Provenance: each value below was estimated by a machine-learned model emulating the named method, and none was calculated or measured. Some random noise has been added.

The value we adopt for the surrogate r2SCAN+rVV10 interfacial work of separation of Cu(111) in contact with MnP-type NiGe(011) across an interface containing N at 8.4 atoms per nm² (remark: this method has passed no lab check, and failed one on pairs that react) is 1.58 J/m².
Here the bulk-to-interface segregation energy for an interstitial Cu atom at the buried interface of YGe-covered Si(110) (remark: an idealized interface) is given by surrogate r2SCAN as -2.04 eV.
The value we adopt for the surrogate HSE06 binding energy (cost of moving the two defects far apart, all species neutral) of an extra vanadium atom between lattice sites next to one Be atom in place of a host Ga atom in zinc-blende GaP is 2.4 eV.
Our surrogate HSE06 estimate of the binding energy (separated minus paired, all defects neutral) for the Sb-on-C substitution with Ti at a site normally held by Si as its nearest neighbour in SiC (P63mc) is 0.7 eV.
The interfacial work of separation (both surfaces relaxed, impurity retained by the one that binds it more strongly) obtained with surrogate r2SCAN+rVV10 for AgMg(110) on fluorite-type CoSi2(111) with 13.1 O atoms per square nanometre trapped beneath the film (remark: this method has passed no lab check, and failed one on pairs that react) is 3.7 J/m2.
Modelling an overlayer of Ni(001) on Ta-ended TaN(0001) (ε-TaN structure) with H at an areal density of 3.2 nm^-2 at the buried interface (remark: not checked against measurements) with surrogate r2SCAN, one finds that the impurity-modified work of separation is 4.7 J/m².
The segregation energy (negative when the best interface site is more stable than a site inside the semiconductor) obtained with surrogate r2SCAN for one H atom in an interstitial position at the SiGe(110) face beneath a layer of Pt (remark: an idealized interface) is -0.9 eV.
For the B_i defect added to a vacancy with two Sb on neighbouring lattice sites in silicon, surrogate HSE06 gives the capture energy (drop in energy on adding one neutral interstitial to the neutral cluster) as 6.01 eV.
As for an interface between Y and Ge(001) containing C at an interstitial site (remark: an idealized interface), the dopant segregation energy (best interface site relative to the semiconductor interior, negative if the interface is preferred) with surrogate r2SCAN comes out at -3.3 eV.
The surrogate r2SCAN value of the segregation energy for an interstitial Sc atom placed at the amorphous TiZrO4-on-Ge(001) interface (remark: an idealized interface; a learned potential made the glass) is -4.65 eV.
